Ca3La2Ge4O14 (space group #5)
functional: ML-r²SCAN
valence-band density-of-states effective mass: 7.9 m₀

Rb2K3NaCl6 (space group C2/m)
functional: ML-r2SCAN+rVV10
valence-band density-of-states effective mass: 8.9 m₀

Na2SrV4O12 (space group P4/nbm)
functional: ML-r²SCAN
valence-band density-of-states effective mass: 8.7 m₀

Cs2MnF4 (cesium tetrafluoromanganate(II)) (space group #139)
functional: ML-r²SCAN
valence-band density-of-states effective mass: 25.4 m₀

Sr3IrO6 (space group #12)
functional: ML-r²SCAN
valence-band density-of-states effective mass: 5.3 m₀

SrYInBr6 (space group #163)
functional: ML-r2SCAN+rVV10
valence-band density-of-states effective mass: 0.91 m₀

BaY2CoO5 (space group #62)
functional: ML-r2SCAN+U
valence-band density-of-states effective mass: 17.4 m₀

MnInFe2O5 (space group #79)
functional: ML-r2SCAN+U
valence-band density-of-states effective mass: 10.1 m₀

Zn6FeGaO9 (space group #6)
functional: ML-r2SCAN+U
valence-band density-of-states effective mass: 4.0 m₀

AuRu(SO4)2 (space group P-1)
functional: ML-r²SCAN
valence-band density-of-states effective mass: 7.4 m₀

Sr3Li4Be2Tc3H35 (space group #2)
functional: ML-r²SCAN
valence-band density-of-states effective mass: 5.9 m₀

YAg3O3 (space group #148)
functional: ML-r²SCAN
valence-band density-of-states effective mass: 7.0 m₀